Predictions of a model fitted to DFT for known or invented materials

Compound	Space group	Theory	Remark	Highest-frequency Γ mode without LO–TO splitting [cm⁻¹]
Mg₂SiGeTe₂O₁₂	C2/c, No. 15	ML-r²SCAN	without LO-TO splitting	868
NaTcO2	P4/mmm	ML-r²SCAN	without LO-TO splitting	583